Machine-learning estimates, not calculations

Pm-3m LiTl(110) covered by Fm-3m LaH2(111) was studied in surrogate r2SCAN+rVV10, where its work of separation equals 1.1 J/m². I4/mmm Pt2Si(112) on P4132 Mo3Al2C(110) was studied in surrogate r2SCAN+rVV10, where its work of separation equals 3.81 J/m². Within surrogate r2SCAN+rVV10, C2/m Hf2Te(100) covered by I4/mmm NbPd3(001) is found to have a work of separation of 2.87 J/m². Fm-3m Th(100) on Cmcm NbB(010) was studied in surrogate r2SCAN+rVV10, where its work of separation equals 3.4 J/m². I4/mcm Ir3Si(101) covered by Pm-3m Fe4N(111) was studied in surrogate r2SCAN+rVV10, where its work of separation equals 5.34 J/m². Fd-3m Ge(100) covered by Pm-3m BaNbO3(100) was studied in surrogate r2SCAN+rVV10 (remark: this method failed a lab check: work of separation), where its work of separation equals 1.98 J/m². Within surrogate r2SCAN+rVV10, Sn(100) on a lithium metasilicate-structured Li2SiO3(100) substrate (remark: this method failed a lab check: a work of adhesion's change between two substrates) is found to have a work of separation of 0.3 J/m². P21 Te2O5(100) covered by Imm2 SrSi6N8(010) was studied in surrogate r2SCAN+rVV10, where its work of separation equals 3.92 J/m². P63/mmc CuS(0001) covered by R-3m PtCoO2(0001) was studied in surrogate r2SCAN+rVV10, where its work of separation equals 3.39 J/m². R-3m LiCoO2(10-14) covered by P-43m Cu3NbSe4(100) was studied in surrogate r2SCAN+rVV10, where its work of separation equals 0.85 J/m². Within surrogate r2SCAN+rVV10, P-3m1 Ba5Nb4O15(0001) covered by P63/mmc Na3As(0001) is found to have a work of separation of 0.94 J/m². P63/mmc Er(10-11) on R-3m HgIn(10-14) was studied in surrogate r2SCAN+rVV10, where its work of separation equals 2.5 J/m². Within surrogate r2SCAN+rVV10, P63/mmc Ta4AlC3(0001) on P-62m CaAgAs(10-10) (remark: this method failed a lab check: work of separation) is found to have a work of separation of 2.99 J/m². Within surrogate r2SCAN+rVV10, Pm-3m MgAg(111) on Fd-3m Si(111) (remark: this method failed a lab check: work of separation) is found to have a work of separation of 2.34 J/m². F-43m GaSb(110) covered by Cmm2 V2MoO8(010) was studied in surrogate r2SCAN+rVV10, where its work of separation equals 0.7 J/m². Within surrogate r2SCAN+rVV10, R-3m Pt2Te3(0001) on Pmmn RuB2(110) is found to have a work of separation of 1.12 J/m². P-3m1 ZrS2(0001) covered by P63/mmc Hf3Al3C5(0001) was studied in surrogate r2SCAN+rVV10 (remark: this method failed a lab check: work of separation), where its work of separation equals 1.85 J/m². Within surrogate r2SCAN+rVV10, F-43m ZnTe(110) covered by Pm-3m CsPbBr3(110) is found to have a work of separation of 0.3 J/m². Pbcn FeAl3Si2(100) on Pm-3m TiRu(100) was studied in surrogate r2SCAN+rVV10, where its work of separation equals 5.08 J/m². P63/mmc Tm(10-10) covered by Pnma PdGe(111) was studied in surrogate r2SCAN+rVV10, where its work of separation equals 3.42 J/m². Cmce P(010) on Pnma YScO3(001) was studied in surrogate r2SCAN+rVV10, where its work of separation equals 0.5 J/m². Within surrogate r2SCAN+rVV10, Fm-3m Pt(100) covered by P4/mmm CoPt(101) is found to have a work of separation of 4.03 J/m². Al3Sc(111) on TaC(110) (rock salt structure) was studied in surrogate r2SCAN+rVV10 (remark: this method has passed no lab check, and failed one on pairs that react), where its work of separation equals 3.65 J/m². Fm-3m Au(100) covered by I4/mcm Hf2Si(001) was studied in surrogate r2SCAN+rVV10, where its work of separation equals 4.46 J/m².